Estimated by a model fitted to DFT

ZnTe [F-43m], W(Zn) diffusing via V(Zn), q = +2, zinc-blende
functional: ML-estimated HSE06
migration barrier: 1.91 eV

YOF [R-3m], Br_i in charge state -1, rhombohedral
functional: ML-predicted r2SCAN
migration barrier: 1.47 eV

Sc2O3 [Ia-3], As migration by the vacancy mechanism, bixbyite, on O's site, paired with a vacancy of O, charge +1
functional: ML-estimated HSE06
diffusion barrier: 2.18 eV

orthorhombic Si2N2O, +2 state of Te_N–V_N pair
functional: surrogate r2SCAN
energy barrier for diffusion (excluding formation): 4.36 eV

Si3N4 [P63/m], interstitially diffusing Al carrying total charge -1, β-phase
functional: surrogate r2SCAN
diffusion barrier: 0.52 eV

InP [F-43m], Zr interstitial in charge state +1, zinc-blende
functional: ML-HSE06
activation energy for migration: 1.58 eV

TiSi2, K(Ti) diffusing via V(Ti), C54
functional: ML-estimated r2SCAN
migration barrier: 3.47 eV

rhombohedral LaAlO3, mobile interstitial Br in the -1 charge state
functional: surrogate r2SCAN
rate-limiting migration barrier: 1.22 eV

4H-SiC, As_Si + V_Si complex in charge state -1
functional: ML-r2SCAN
diffusion barrier: 3.92 eV

Ga2O3 [C2/m], vacancy-mediated tungsten diffusion, β-phase, on Ga's site, paired with a vacancy of Ga, charge 0
functional: surrogate r2SCAN
activation energy for migration: 2.98 eV

BAs [F-43m], interstitial Ni atoms, q = +1, zinc-blende
functional: ML-r2SCAN
kinetic barrier to long-range diffusion: 1.1 eV

Y3Al5O12 [Ia-3d], mobile interstitial W, q = +6, garnet
functional: ML-predicted r2SCAN
hopping barrier for long-range diffusion: 1.83 eV